Sc4CBiSb (Cmcm)
functional: ML-r²SCAN+rVV10
estimated band gap with spin-orbit coupling: 0.0 eV

monoclinic Sr$_{7}$Hf$_{2}$Sn$_{6}$PtO$_{24}$ (Cm, no. 8)
functional: ML-r2SCAN meta-GGA
estimated band gap with spin-orbit coupling: 1.8 eV

tetragonal Mg$_{3}$Zr$_{4}$ (I4/mmm, no. 139)
functional: ML-r2SCAN meta-GGA
estimated band gap with spin-orbit coupling: 0.0 eV

hexagonal Cs$_{2}$MgAuSb (P6$_{3}$/mmc, no. 194)
functional: ML-HSE06 hybrid DFT
estimated band gap with spin-orbit coupling: 1.2 eV

Bi3InTe6 (R3m)
functional: ML-HSE06+D3
estimated band gap with spin-orbit coupling: 0.0 eV

rhombohedral YRh$_{36}$Sn$_{23}$ (R3, no. 146)
functional: ML-HSE06 hybrid DFT
estimated band gap with spin-orbit coupling: 0.0 eV

monoclinic Mn$_{2}$NiHgIBr$_{7}$ (C2/m, no. 12)
functional: ML-HSE06 hybrid DFT
estimated band gap with spin-orbit coupling: 2.5 eV

triclinic Ni$_{3}$RhBa (P-1, no. 2)
functional: ML-r2SCAN meta-GGA
estimated band gap with spin-orbit coupling: 0.0 eV

hexagonal Sr$_{3}$InN$_{3}$ (P6$_{3}$/m, no. 176)
functional: ML-HSE06 hybrid DFT
estimated band gap with spin-orbit coupling: 1.1 eV

monoclinic PbHfP$_{2}$O$_{7}$ (C2, no. 5)
functional: ML-HSE06 hybrid DFT
estimated band gap with spin-orbit coupling: 4.8 eV

WTa2(V2O7)3 (P21/c)
functional: ML-HSE06 hybrid DFT
estimated band gap with spin-orbit coupling: 2.0 eV

tetragonal La$_{2}$MnPt$_{4}$Si$_{3}$ (P-4m2, no. 115)
functional: ML-r2SCAN meta-GGA
estimated band gap with spin-orbit coupling: 0.0 eV

monoclinic Pb$_{2}$InTaO$_{6}$ (C2/m, no. 12)
functional: ML-HSE06 hybrid DFT
estimated band gap with spin-orbit coupling: 3.2 eV

trigonal CaLaTiAu (P-31m, no. 162)
functional: ML-r2SCAN meta-GGA
estimated band gap with spin-orbit coupling: 0.0 eV

monoclinic C$_{6}$Cl$_{5}$N$_{5}$ (Cc, no. 9)
functional: ML-HSE06 hybrid DFT
estimated band gap with spin-orbit coupling: 4.3 eV

orthorhombic Sr$_{4}$AsSeS (Cmmm, no. 65)
functional: ML-r²SCAN+rVV10
estimated band gap with spin-orbit coupling: 0.0 eV